Approximate values from a learned model for possibly hypothetical materials (not simulated directly)

YScAlN3 (space group Cc, monoclinic) | ML-DFT (r2SCAN) | electronic permittivity 6.05
C14H20O5 (space group Imm2, orthorhombic) | ML-DFT (r2SCAN) | electronic permittivity 2.47
Ba3Ca2Al20Ge5Te40 (space group Fmm2, orthorhombic) | ML-hybrid DFT (HSE06) | electronic permittivity 7.16
Ta2AgAuO8 (space group I4/mcm, tetragonal) | ML-DFT (r2SCAN) | electronic permittivity by r2SCAN 9.1
Y2CoScO6 (space group R3, rhombohedral) | ML-hybrid DFT (HSE06) | electronic permittivity 4.47
Sc2N3H3 (space group Cmc21, orthorhombic) | ML-DFT (r2SCAN) | electronic permittivity 5.28
SrLaCaRuO6 (space group Pc, monoclinic) | ML-hybrid DFT (HSE06) | electronic permittivity 4.66
Cs2MgTe2 (space group P-4m2, tetragonal) | ML-DFT (r2SCAN) | electronic permittivity by r2SCAN 4.35